However they are worded, all statements below give machine-learned estimates of the named method's results, not calculations or measurements. Some random noise has been added.

The value we adopt for the ML-estimated r2SCAN work of separation after relaxation of CuPd(110) on Mo2N(001) (anti-anatase structure) with 8.3e14 Mg atoms per square centimetre where the two meet (remark: not checked against measurements) is 2.49 J/m2.
The ML-estimated r2SCAN functional places the minimum segregation energy (interface minus semiconductor interior, at the most favourable site) for the Sb-on-Ge substitution at the interface of Ge(111) with an overlayer of NiSi2 (fluorite type) (remark: an idealized interface) at about -0.70 eV.
Entry for the 1NN complex of Ba occupying one Si site with Zn at an interstitial site in Si (Fd-3m): ML-estimated HSE06 neutral-pair binding energy (positive when the pair is more stable than its separate neutral parts) = 2.46 eV.
Next is the Pd(111)/Pt-ended PtCoO2(0001) (delafossite structure) stack with H at 12.5 atoms per nm² between the layers (remark: not checked against measurements), where ML-estimated r2SCAN puts the relaxed work of separation (cost per unit area of detaching the film, with the impurity on the more favourable face) at 2.1 J/m2.
Going by ML-estimated r2SCAN+rVV10, the relaxed separation work for the CuPd(110)/In2O3(110) (bixbyite structure) interface with Mn at a coverage of 2/3 ML (remark: this method failed a lab check: a work of adhesion's change between two substrates) should be 3.2 J/m².
